Estimated by a model fitted to DFT

* h-boron nitride in P63/mmc, no. 194, Be interstitial paired with a Ga-for-B substitution: ML-HSE06 hybrid DFT Eb for neutral defects (energy released on pairing) 2 eV
* IGZO in P2/m, no. 10, Zr-for-In substitution paired with a Zn-on-O antisite, alloy with ordered site occupancy: surrogate HSE06 hybrid DFT Eb for neutral defects (energy released on pairing) 1.08 eV